Dy₂O₃ (110) [Ia3̄]/LaGaO₃ (001) [Pnma]; ML-r²SCAN+rVV10 with HSE06 band edges (remark: 4f levels left out); VBO (film − the substrate): 0.20 eV
SrCl₂ (111) [Fm3̄m]/LaAlO₃ (011̄2) [R3̄c]; ML-r²SCAN+rVV10 with HSE06 band edges; VBO (film − the substrate): -1.46 eV